Calculated results with some random noise added

According to approximate HSE06, H diffusing interstitially in zircon-type ZrSiO4 (singly positive) has a migration barrier (along [0 0 1]) of 0.56 eV.
According to approximate HSE06, O-site S paired with Hf-site Sc in monoclinic hafnia (remark: a level of S_O–Sc_Hf may be missing) has a binding energy (positive if they attract) (S_O(+2) + Sc_Hf(-1) → S_O–Sc_Hf(+1)) of 1.09 eV.
According to approximate HSE06, Ge on La's site next to Zr on La's site in hexagonal La2O3 (space group P-3m1) (remark: Ge_La–Zr_La(0) has rearranged away from the named sites; the host may rearrange around Ge_La–Zr_La(0)) has a transition level above valence band (+2/0) of 3.75 eV.
At the approximate HSE06 level, O-site N paired with Al-site Y in corundum (aluminum oxide) (remark: N_O–Y_Al(+4) may not be converged; the host may rearrange around N_O–Y_Al(+3); the host may rearrange around N_O–Y_Al(+4)) shows a transition level above valence band (+4/+3) of 0.82 eV.
At the approximate HSE06 level, Zr-site Sr paired with Zr-site Y in monoclinic zirconium dioxide (space group P2_1/c) shows a binding energy (positive if they attract) (Sr_Zr(-2) + Y_Zr(-1) → Sr_Zr–Y_Zr(-3)) of -0.55 eV.
According to approximate HSE06, Ga-site Al paired with Ga-site Li in gallium(III) nitride has a binding energy (positive if they attract) (between neutral defects) of -0.04 eV.
According to approximate HSE06, Si on the Hf site paired with the Hf vacancy in zircon-type hafnium orthosilicate (remark: the host may rearrange around Si_Hf–v_Hf(+3); the host may rearrange around Si_Hf–v_Hf(+2)) has a transition level above valence band (+3/+2) of 0.42 eV.
At the approximate HSE06 level, Y-site Al paired with H at an interstitial site in cubic yttria (space group Ia-3) shows a transition level above valence band (+2/+1) of 0.48 eV.
At the approximate HSE06 level, C-site N paired with the Si vacancy in 3C-silicon carbide (remark: v_Si(+1) can rearrange into a lower defect; v_Si can rearrange into a lower defect) shows a binding energy (positive if they attract) (Fermi level at the valence band's top) of 0.4 eV.
At the approximate HSE06 level, Ge on Si's site next to interstitial Li in alpha-quartz SiO2 (space group P3221) shows a transition level above valence band (+1/-1) of 5.96 eV.
According to approximate HSE06, a substitutional B dopant paired with a substitutional Ge dopant in diamond (carbon) has a binding energy (positive if they attract) (B_C(-1) + Ge_C(0) + 2 h⁺ → B_C–Ge_C(+1)) of 0.77 eV.
At the approximate HSE06 level, Be-site B paired with O-site F in wurtzite beryllia (remark: B_Be–F_O(-3) can rearrange into a lower defect; B_Be–F_O can rearrange into a lower defect) shows a binding energy (positive if they attract) (B_Be(-2) + F_O(-1) → B_Be–F_O(-3)) of 2.45 eV.
According to approximate HSE06, P-site C paired with the In vacancy in indium(III) phosphide (remark: C_P–v_In(0) can rearrange into a lower defect; C_P–v_In can rearrange into a lower defect; v_In(0) can rearrange into a lower defect; the host may rearrange around v_In(0); v_In can rearrange into a lower defect) has a binding energy (positive if they attract) (C_P(-1) + v_In(0) + h⁺ → C_P–v_In(0)) of 2 eV.
At the approximate HSE06 level, F on O's site next to a vacancy of Hf in HfZrO4 (space group Pc) (an ordered alloy) (remark: the host may rearrange around F_O–v_Hf(0); F_O–v_Hf can rearrange into a lower defect; the host may rearrange around v_Hf(-1); v_Hf can rearrange into a lower defect) shows a binding energy (positive if they attract) (F_O(+1) + v_Hf(-1) → F_O–v_Hf(0)) of 0.54 eV.
At the approximate r2SCAN level, Cl migration by the vacancy mechanism in Y3Al5O12 (space group Ia-3d) (garnet, on O's site, paired with a vacancy of O, charge +1) (remark: At the highest saddle the closed shell isn't the lowest electronic state) shows a migration barrier (in all three dimensions) of 3.76 eV.
According to approximate HSE06, interstitial O next to interstitial O in beta-Ga2O3 (space group C2/m) has a binding energy (positive if they attract) (O_i(0) + O_i(0) → O_i–O_i(0)) of 0.52 eV.
At the approximate HSE06 level, Ga-site Mg paired with the As vacancy in gallium(III) arsenide shows a transition level above valence band (-1/-2) of 0.67 eV.
According to approximate HSE06, a substitutional As dopant paired with a substitutional P dopant in silicon has a transition level above valence band (+2/+1) of 0.42 eV.
At the approximate HSE06 level, Se-site N paired with W-site Re in 2H-tungsten diselenide (remark: the donor level of Re_W is probably too deep) shows a binding energy (positive if they attract) (Fermi level at the conduction band's bottom) of 0.14 eV.
At the approximate r2SCAN level, vacancy-assisted diffusion of substitutional Ru on Al sites in aluminum shows a migration barrier (in all three dimensions) of 2.52 eV.
According to approximate HSE06, B-site C paired with N-site S in c-boron nitride (remark: C_B–S_N(0) can rearrange into a lower defect; C_B–S_N can rearrange into a lower defect) has a transition level above valence band (+1/0) of 4.44 eV.
According to approximate HSE06, Zn-site Al paired with Zn-site Cu in zinc(II) oxide has a binding energy (positive if they attract) (Al_Zn(+1) + Cu_Zn(0) → Al_Zn–Cu_Zn(+1)) of 0.11 eV.
According to approximate HSE06, interstitial H next to interstitial H in Si2N2O (space group Cmc21) has a binding energy (positive if they attract) (Fermi level at the valence band's top) of -1.22 eV.
According to approximate HSE06, In-site Ga paired with H at an interstitial site in bixbyite indium(III) oxide (space group Ia-3) has a binding energy (positive if they attract) (Fermi level at mid-gap) of 0.16 eV.
According to approximate HSE06, Al on Zn's site next to interstitial F in InGaZnO4 (space group P2/m) (an ordered alloy) (remark: F_i can rearrange into a lower defect) has a binding energy (positive if they attract) (between neutral defects) of 2.46 eV.
According to approximate HSE06, Li migration by the interstitial mechanism in CdTe (space group F-43m) (zinc-blende, charge +1) has a migration barrier (in all three dimensions) of 0.39 eV.
At the approximate HSE06 level, Al-site Si paired with the N vacancy in aluminum nitride (remark: Si_Al–v_N(-4) may not be converged) shows a binding energy (positive if they attract) (Si_Al(-1) + v_N(-2) + e⁻ → Si_Al–v_N(-4)) of 2.82 eV.
At the approximate HSE06 level, S-site Cl paired with S-site F in 2H-molybdenum disulphide shows a binding energy (positive if they attract) (Cl_S(0) + F_S(0) → Cl_S–F_S(0)) of 0.24 eV.
According to approximate r2SCAN, Fe migration by the interstitial mechanism in SiGe (space group F-43m) (ordered zinc-blende, charge +1, unpaired electrons: 3) (remark: The search reached its limit of time before it had tried every likely hop, so a lower path is likelier than usual) has a migration barrier (in all three dimensions) of 0.73 eV.
According to approximate HSE06, the Si vacancy paired with O at an interstitial site in beta-silicon nitride (remark: v_Si–O_i can rearrange into a lower defect; v_Si can rearrange into a lower defect) has a binding energy (positive if they attract) (v_Si(0) + O_i(+1) + 2 h⁺ → v_Si–O_i(+3)) of 4.69 eV.
At the approximate HSE06 level, interstitial H next to interstitial H in cubic Sc2O3 (space group Ia-3) shows a transition level above valence band (+2/0) of 3.27 eV.
At the approximate HSE06 level, S on Ge's site next to a vacancy of Ge in diamond-cubic Ge (space group Fd-3m) shows a binding energy (positive if they attract) (Fermi level at the conduction band's bottom) of 2.08 eV.